Ag₂LaAlS₄ (space group Ama2, no. 40) | ML-r2SCAN | valence-band hole effective mass: 1.0 m_0
C12H8CaI2O6 (space group P21/c) | ML-r2SCAN+rVV10 | valence-band hole effective mass: 6 m_0
Zr₂SeS₅ (space group Pm, no. 6) | ML-r2SCAN+rVV10 | valence-band hole effective mass: 0.8 m_0
Be₃P₂ (space group P6₃mc, no. 186) | ML-r2SCAN | valence-band hole effective mass: 0.4 m_0
BaPdHfSe₃ (space group Cmcm, no. 63) | ML-r2SCAN | valence-band hole effective mass: 0.5 m_0
NdAuO₃ (space group Pnma, no. 62) | ML-r2SCAN+U | valence-band hole effective mass: 2.2 m_0
LiKS (space group Fddd, no. 70) | ML-r2SCAN | valence-band hole effective mass: 2.2 m_0
AgPb₄S₄Cl (space group P4/n, no. 85) | ML-r2SCAN+rVV10 | valence-band hole effective mass: 0.8 m_0
H₂NiP₂O₇ (space group P2₁, no. 4) | ML-r2SCAN+U | valence-band hole effective mass: 10 m_0
Li₇NiPtS₁₆Br₉ (space group C2/m, no. 12) | ML-r2SCAN+rVV10 | valence-band hole effective mass: 2.4 m_0
monoclinic Ba₂BiTaO₆ | ML-r2SCAN+rVV10 | valence-band hole effective mass: 0.5 m_0
Rb2CuClF3 (space group Aea2) | ML-r2SCAN | valence-band hole effective mass: 5 m_0